formula & functional & interface energy [J/m²] \\
\hline
NbB2 on diamond(111) & ML-r2SCAN & 3.31 \\
ZrNi2Si2 on AlGaAs2(001) & ML-r2SCAN & 1.00 \\